ML estimates for known or invented materials.

Compound, Space group, Functional, Static permittivity
SrMo3O10, P2_1/c, ML-DFT-r2SCAN, 21.1
MnWO4, I41md, ML-r2SCAN+U and HSE06, 36.6
Mg3ZnCrSeO10, P4mm, ML-DFT-r2SCAN, 10.4
BaCaTe2, R-3m, ML-r2SCAN and r2SCAN+rVV10, 11.6
Mg2MnF6, P-31m, ML-r2SCAN+U and HSE06, 6.01
Mg3WN4, C2/m, ML-DFT-r2SCAN, 11.5
BaTb2MgO5, Pnma, ML-r2SCAN+D4, 18.8
GaNbO3, R-3, ML-r2SCANh, 24.8